Estimates, from a fitted model

Columns: ML-estimated thermal conductivity k [W/(m K)]; ML-estimated Debye temperature [kelvins]
P6_3 NI3 1.1 101
SrZn5O6 4.6 380
Ge0.5Ir0.5F4 2.7 237
Ca2.958Mn0.003Fe0.099Ga0.1552Al1.7848Si3O12 6.5 808
R-3c Sc0.94Yb0.06BO3 17 675
Sr2Co12P7 3.5 455
TlNaTe 0.52 126
TlCaF3 1.4 263
Sn3Hg6S4F10 0.76 166
SrGeF4 1.2 284
Ge0.94Si0.06O2 11 421
TiPd0.25Zn0.75 17 338
Sr2Ni3S2 3.4 304
Lu0.995Nd0.005VO4 7.6 409
ZrAlP 18 487
Cs3Sb2Br6Cl3 0.31 135